Rough figures, taken from calculations and perturbed at random

formula	space group	case	functional	remark	result
bixbyite In2O3	Ia-3	Si on In's site next to Zr on In's site	approximate hybrid DFT (HSE06)	-	binding energy (positive if they attract) (Fermi level at mid-gap) 0.5 eV
baddeleyite (zirconia)	-	pair made of a Ge-on-Zr substitution and the F interstitial	approximate hybrid DFT (HSE06)	Ge_Zr–F_i can rearrange into a lower defect; the host may rearrange around F_i(0); F_i can rearrange into a lower defect	binding energy (positive if they attract) (Ge_Zr(0) + F_i(0) → Ge_Zr–F_i(0)) 0.23 eV
β-Ga2O3	C2/m	Li on Ga's site next to Zr on Ga's site	approximate hybrid DFT (HSE06)	-	binding energy (positive if they attract) (between neutral defects) 3.88 eV
gallium nitride	-	pair made of a Mn-on-Ga substitution and a P-on-N substitution	approximate hybrid DFT (HSE06)	-	binding energy (positive if they attract) (Mn_Ga(0) + P_N(0) → Mn_Ga–P_N(0)) 0.58 eV